Machine-learning estimates, not calculations

Crystal; Symmetry; Case; Functional; Remark; Result
ZnTe; -; rhenium-chlorine pair (Re_Zn–Clᵢ); ML-predicted DFT-HSE06; -; complex binding energy (neutral defects, > 0 is attractive) 1.37 eV
InP; -; beryllium-rhenium pair (Be_In–Re_In); ML-predicted DFT-HSE06; shallow levels aren't counted; (0/+1) charge transition level above the VBM 0.87 eV
alpha-SnO; -; oxygen-phosphorus pair (O_Sn–P_O); ML-predicted DFT-HSE06; -; complex binding energy (O_Sn× + P_O′ + h⁺ → (O_Sn-P_O)×, > 0 is attractive) 1.5 eV
baddeleyite-type HfO₂; -; complex formed by a magnesium-on-hafnium substitution and a vanadium interstitial defect; estimated DFT-HSE06; -; complex binding energy (Mg_Hf′′ + vanadiumᵢ× → (Mg_Hf-vanadiumᵢ)′′, > 0 is attractive) 0.57 eV
ZnO; -; interstitial zirconium (Zrᵢ) diffusion, +2 charge state; estimated DFT-HSE06; -; migration barrier 1.08 eV
alpha-Al₂O₃; -; sodium-yttrium pair (Na_Al–Y_Al); ML-estimated DFT-HSE06; -; complex binding energy (neutral defects, > 0 is attractive) 0.53 eV
InGaZnO₄; #10; beryllium-chromium pair (Be_In–Crᵢ), modeled as an ordered alloy; ML-predicted DFT-HSE06; -; complex binding energy (neutral defects, > 0 is attractive) 3.32 eV
C; #227; boron-copper pair (B_C–Cuᵢ); ML-DFT-HSE06; shallow levels aren't counted; (-1/0) charge transition level below the CBM 0.54 eV
HfZrO4; Pc; F on O's site next to Lu on Hf's site, an ordered alloy; ML-predicted DFT-HSE06; shallow levels aren't counted; (-2/0) charge transition level above the VBM 5.4 eV
garnet Y₃Al₅O₁₂; -; interstitial chromium (Crᵢ) diffusion, +2 charge state; ML-predicted DFT-HSE06; -; migration barrier 0.92 eV
c-In₂O₃; -; carbon-manganese pair (Cᵢ–Mnᵢ); ML-estimated DFT-HSE06; -; complex binding energy (Cᵢ•• + Mnᵢ• → (Cᵢ-Mnᵢ)•••, > 0 is attractive) 0.09 eV
zinc-blende SiGe; -; nickel-tin pair (Ni_Ge–Sn_Ge), modeled as an ordered alloy; surrogate DFT-HSE06; shallow levels aren't counted; (-1/0) charge transition level above the VBM 0.54 eV
baddeleyite (ZrO₂); -; gallium-oxygen pair (Ga_Zr–Oᵢ); surrogate DFT-HSE06; -; complex binding energy (Ga_Zr× + Oᵢ•• → (Ga_Zr-Oᵢ)••, > 0 is attractive) 1.11 eV
SiC; P63mc; Nb migration by the interstitial mechanism, 4H, charge +2; estimated DFT-r2SCAN; -; migration barrier 2.69 eV
Si2N2O; Cmc21; N on O's site next to Ti on Si's site; ML-DFT-HSE06; -; complex binding energy (N_O• + Ti_Si× → (N_O-Ti_Si)•, > 0 is attractive) 0.18 eV
GaN; -; tellurium-iron pair (Te_N–Feᵢ); surrogate DFT-HSE06; -; complex binding energy (Fermi energy at mid-gap, > 0 is attractive) -0.37 eV
GaSb; F-43m; P migration by the interstitial mechanism, zinc-blende, charge 0; estimated DFT-r2SCAN; -; migration barrier 0.53 eV
2H-MoS₂; #194; hafnium-niobium pair (Hf_Mo–Nb_Mo); ML-DFT-HSE06; -; complex binding energy (Hf_Mo× + Nb_Mo′ → (Hf_Mo-Nb_Mo)′, > 0 is attractive) -0.04 eV
MgO; -; V_Mg-mediated Y_Mg diffusion, -1 charge state; surrogate DFT-r2SCAN; -; migration barrier 2.93 eV
ceria (CeO₂); #225; nitrogen-nickel pair (N_O–Niᵢ); estimated DFT-HSE06; shallow levels aren't counted; (+3/+5) charge transition level below the CBM 2.31 eV
β-Ga2O3; C2/m; Cl on O's site next to Li on Ga's site; ML-DFT-HSE06; -; complex binding energy (neutral defects, > 0 is attractive) 4.23 eV
quartz-type GeO₂; -; zinc-lithium pair (Zn_Ge–Liᵢ); surrogate DFT-HSE06; shallow levels aren't counted; (0/+1) charge transition level above the VBM 1.19 eV
h-BN; #194; aluminum-tungsten pair (Al_B–W_B); estimated DFT-HSE06; shallow levels aren't counted; (-2/-1) charge transition level above the VBM 5.44 eV
rutile TiO₂; -; interstitial molybdenum (Moᵢ) diffusion, +4 charge state; surrogate DFT-r2SCAN; -; migration barrier 1.52 eV
AlN; -; germanium-indium pair (Ge_Al–In_Al); ML-predicted DFT-HSE06; -; complex binding energy (Ge_Al• + In_Al× → (Ge_Al-In_Al)•, > 0 is attractive) 0 eV
β-Si₃N₄; -; lanthanum-zirconium pair (La_Si–Zr_Si); surrogate DFT-HSE06; -; complex binding energy (La_Si′ + Zr_Si× → (La_Si-Zr_Si)′, > 0 is attractive) 0.2 eV
Si; -; fluorine-iron pair (Fᵢ–Feᵢ); ML-estimated DFT-HSE06; -; complex binding energy (Fᵢ′ + Feᵢ• → (Fᵢ-Feᵢ)×, > 0 is attractive) 1 eV
zinc-blende AlAs; F-43m; Li on Al's site next to N on As's site; ML-predicted DFT-HSE06; -; complex binding energy (Li_Al′′ + N_As× → (Li_Al-N_As)′′, > 0 is attractive) 0.65 eV
hexagonal La₂O₃; -; interstitial iodine (Iᵢ) diffusion, -1 charge state; ML-predicted DFT-r2SCAN; -; migration barrier 0.97 eV
diamond-cubic Ge; Fd-3m; interstitial H next to interstitial K; ML-predicted DFT-HSE06; -; complex binding energy (neutral defects, > 0 is attractive) 1.34 eV